Formula	Space group	System	Theory	Result
Ca3Sb	C2/m	neutral vacancy on the antimony sublattice (V_Sb), μ_Sb at the Sb-rich limit	ML-r²SCAN	unrelaxed defect formation energy 3.89 eV
BiOSe (112)	I4/mmm	from the bulk band edges	ML-HSE06	EA 4.22 eV